- Sc$_{3}$C$_{2}$N (space group Immm), (010) face: an ML model of the study of adsorption in HSE06 (starting from r²SCAN's structures) adsorption energy of N by HSE06 -1.49 eV
- BeIn2O4 (space group Pnma), (001) surface: an ML model of the study of adsorption in HSE06+D4 (starting from r²SCAN+rVV10's structures) adsorption energy of CO by HSE06+D4 -0.54 eV
- ZnSi$_{3}$P$_{2}$ (space group I$\bar{4}$m2), (001) face: an ML model of the study of adsorption in HSE06+D4 (starting from r²SCAN's structures) adsorption energy of CO by HSE06+D4 -0.72 eV
- FeCo$_{14}$Ga (space group Amm2), (100) face: an ML model of the study of adsorption in HSE06+D4 (starting from r²SCAN's structures) adsorption energy of H by HSE06+D4 -0.78 eV
- W2AuN (space group R-3m, No. 166), (0001) face: ML-RPBE adsorption energy of H by RPBE 0.31 eV
- CdZnS$_{2}$ (space group I$\bar{4}$2d), (110) face: an ML model of the study of adsorption in HSE06 (starting from r²SCAN+rVV10's structures) adsorption energy of S by HSE06 1.01 eV
- Co$_{2}$TiSi (space group P6$_{3}$/mmc), (0001) face: ML-r²SCAN adsorption energy of F by r2SCAN -2.40 eV
- Co$_{2}$Sn$_{2}$IrAu (space group Pmn2$_{1}$), (010) face: an ML model of the study of adsorption in HSE06+D4 (starting from r²SCAN's structures) adsorption energy of H by HSE06+D4 -0.45 eV
- TiPS (space group Immm), (011) face: an ML model of the study of adsorption in HSE06 (starting from r²SCAN+rVV10's structures) adsorption energy of H by HSE06 0.11 eV
- Sr3TiRuO7 (space group I4mm), (100) surface: ML-r²SCAN adsorption energy of CO by r2SCAN -1.67 eV
- PtIn (space group P6$_{3}$/mmc), (11$\bar{2}$4) face: an ML model of the study of adsorption in HSE06+D4 (starting from r²SCAN's structures) adsorption energy of CO by HSE06+D4 -1.28 eV
- LaIrO$_{5}$ (space group P4/mmm), (001) face: ML-RPBE adsorption energy of CH3 by RPBE 0.25 eV
- Pd (space group Fm-3m), (331) surface: an ML model of the study of adsorption in HSE06 (starting from r²SCAN's structures) adsorption energy of CO by HSE06 -1.97 eV
- Y$_{3}$GaO (space group Pm$\bar{3}$m), (100) face: ML-RPBE adsorption energy of H by RPBE -0.79 eV
- LuV$_{2}$O$_{6}$ (space group P$\bar{1}$), (2$\bar{2}$1) face: ML-RPBE adsorption energy of N by RPBE 1.29 eV
- In$_{2}$CuAl (space group I4/mmm), (112) face: ML-BEEF-vdW, on RPBE's structures adsorption energy of H by BEEF-vdW 0.19 eV